Surrogate-model predictions

At the surrogate r²SCAN+rVV10 level, TaB2 (0001) [P6/mmm] grown on Re (10-10) [P6_3/mmc] shows a work of separation of 6.2 J/m².